Estimated by a model fitted to DFT

At the estimated r2SCAN+rVV10 level, CaBr2(010) with a Cu2SiSe3(010) overlayer shows a work of separation of 0.32 J/m².
According to estimated r2SCAN+rVV10, Cu3AsS4(110) with a VB(010) overlayer (remark: this method failed a lab check: work of separation) has a work of separation of 2.87 J/m².